Estimates for ideal, clean interfaces

Calculations on a hexagonal Ru₇B₃(0001)/orthorhombic La₃TaO₇(110) junction with ML-estimated r2SCAN+rVV10 (remark: this method failed a lab check: work of separation) yield a work of separation W_sep of 2.24 J/m2.
With ML-estimated r2SCAN+rVV10, we obtain for F-43m GaSb(110) on Cmcm Gd3NbO7(100) a work of separation W_sep of 0.95 J/m2.
Calculations on a TaN(101̄0) [P6̄2m]/rhombohedral CaCN₂(011̄2) junction with ML-estimated r2SCAN+rVV10 (remark: this method failed a lab check: work of separation) yield a work of separation W_sep of 1.99 J/m2.
Calculations on F-43m InSb(110) on Pnnm RuSb2(101) with ML-estimated r2SCAN+rVV10 yield a work of separation W_sep of 1.24 J/m2.
Calculations on a hexagonal Na₃P(0001)/cubic Li₂Se(110) junction with ML-estimated r2SCAN+rVV10 yield a work of separation W_sep of 0.49 J/m2.
With ML-estimated r2SCAN+rVV10, we obtain for a cubic ScAl₃(110)/cubic LaP(100) junction (remark: this method failed a lab check: work of separation) a work of separation W_sep of 1.28 J/m2.
Calculations on a hexagonal ZrNi₃(0001)/cubic LaRu₂(111) junction with ML-estimated r2SCAN+rVV10 yield a work of separation W_sep of 3.44 J/m2.
Calculations on a rhombohedral LiPb(011̄2)/tetragonal CdZnTe₂(112) [zincblende (110)] junction with ML-estimated r2SCAN+rVV10 (remark: this method failed a lab check: work of separation) yield a work of separation W_sep of 0.57 J/m2.